# Approximate values from a learned model for known or invented materials (not first-principles results)

* Al2CoTe in Fm-3m, neutral Co vacancy, Co-rich: ML-r2SCAN meta-GGA formation energy 0.66 eV
* Y6Ge3SeS2 in C2/m, neutral Se vacancy, Se-rich: ML-r2SCAN+rVV10 formation energy 5.04 eV
* CaMg2Si2 in P4/mmm, neutral Ca vacancy, Ca-rich: ML-r2SCAN meta-GGA formation energy 2.51 eV
* Gd3N4Zr in Pm-3m, neutral N vacancy, N-rich: ML-r2SCAN meta-GGA formation energy 3.88 eV
* O5Y2Zn2 in Pnma, neutral Zn vacancy, Zn-rich: ML-r2SCAN meta-GGA formation energy 4.59 eV
* PSe9Sn11 in P321, neutral Se vacancy, Se-rich: ML-r2SCAN+rVV10 formation energy 1.87 eV
* Cu2InSr2 in R-3m, neutral Sr vacancy, Sr-rich: ML-r2SCAN+rVV10 formation energy 1.87 eV
* LaPd2Ge2 in P4/nmm, neutral Ge vacancy, Ge-rich: ML-r2SCAN meta-GGA formation energy 1.58 eV
* PtTh2N2 in P-3m1, neutral N vacancy, N-rich: ML-r2SCAN+D4 formation energy 3.42 eV
* B4C4Hf7 in Immm, neutral Hf vacancy, Hf-rich: ML-r2SCAN meta-GGA formation energy 5.62 eV
* Sc6GaS5 in C2/m, neutral Ga vacancy, Ga-rich: ML-r2SCAN+rVV10 formation energy 2.15 eV
* As4Ba3Ga2Zn2 in P-3m1, neutral Ba vacancy, Ba-rich: ML-r2SCAN meta-GGA formation energy 2.68 eV